These calculated values have been blurred a little, so none is exact

Compound, Symmetry, Case, Theory, Remark, Result
β-Si3N4, -, P_{Si}-C_{N} complex, approximate hybrid DFT (HSE06), -, charge-state transition level (0/-2) referenced to the VBM 5.37 eV
monoclinic ZrO2, P21/c, O vacancy, approximate hybrid DFT (HSE06), -, charge-state transition level (+2/+1) referenced to the VBM 3.36 eV
α-Al2O3, R-3c, Si_{Al}-Cl_{O} complex, approximate hybrid DFT (HSE06), -, charge-state transition level (0/-1) referenced to the VBM 7.66 eV
GaN, -, Sc_{Ga}-Cd_{Ga} complex, approximate hybrid DFT (HSE06), -, charge-state transition level (0/-1) referenced to the VBM 0.41 eV
wurtzite AlN, P63mc, O on N's site next to S on N's site, approximate hybrid DFT (HSE06), -, charge-state transition level (+2/0) referenced to the VBM 3.92 eV
GaAs, -, Ga_{As}-Cu_{Ga} complex, approximate hybrid DFT (HSE06), Cu_Ga–Ga_As can rearrange into a lower defect, charge-state transition level (-1/-2) referenced to the VBM -0.02 eV
4H-SiC, -, O_{C}-As_{Si} complex, approximate hybrid DFT (HSE06), -, charge-state transition level (+3/+2) referenced to the VBM 0.09 eV
monoclinic HfO2, P21/c, interstitial H next to interstitial N, approximate hybrid DFT (HSE06), H_i–N_i(-2) can rearrange into a lower defect; the host may rearrange around H_i–N_i(-2); H_i–N_i can rearrange into a lower defect, charge-state transition level (0/-2) referenced to the VBM 3.72 eV
monoclinic HfZrO4, Pc, "Ti_{Hf}-Ga_{Hf} complex, compositionally ordered alloy", approximate hybrid DFT (HSE06), -, charge-state transition level (-2/-3) referenced to the VBM 5.16 eV
hexagonal La2O3, P-3m1, C_{O} defect, approximate hybrid DFT (HSE06), the host may rearrange around C_O(+4); the host may rearrange around C_O(+2), charge-state transition level (+4/+2) referenced to the VBM 2.41 eV
α-quartz GeO2, P3121, N on O's site next to Y on Ge's site, approximate hybrid DFT (HSE06), N_O–Y_Ge can rearrange into a lower defect; the host may rearrange around N_O–Y_Ge(+1), charge-state transition level (+1/0) referenced to the VBM 2.76 eV
α-quartz SiO2, P3_221, Ge_{Si} defect, approximate hybrid DFT (HSE06), -, charge-state transition level (0/-1) referenced to the VBM 7.39 eV